Estimates, from a fitted model

For each compound: ML-estimated volume per atom [Å³]; ML-estimated heat of formation [eV/at.]; ML-estimated highest phonon frequency [cm⁻¹]
HgH8C6Br2O2: 12.65 -0.26 3300
Cr$_4$Mn$_3$P$_6$O$_{24}$: 11.19 -2.46 1200
BaLi$_4$CrBiO$_{10}$: 12.55 -1.96 840
I$_2$SO$_4$F$_4$: 16.37 -1.13 1200
CsLiTiO3: 15.09 -2.77 810
H$_3$C$_7$IN$_3$Cl$_2$F$_2$: 14.87 -0.12 3100
Mn$_4$Ir$_7$Ge$_{5.97}$Si$_{0.03}$: 14.92 -0.33 310
TiCe: 25.4 -0.04 190
Ca$_3$InBP$_4$: 22.4 -0.88 820
Ba$_9$Nb$_4$CN$_{10}$O$_6$: 18.48 -1.86 1400
ZrMg$_4$Co: 19.69 -0.11 320
RbSbI3O4F: 23.5 -1.24 810
Cs$_2$LiPO$_4$: 17.49 -2.55 1100
Ag$_2$CoH$_4$(SO$_5$)$_2$: 10.97 -1.18 2600
RbC$_{2.55}$Ni$_{0.45}$N$_3$O: 17.76 -0.38 2400
triclinic CdH$_6$C$_6$ITiO$_3$ (space group P-1): 13.80 -0.54 3200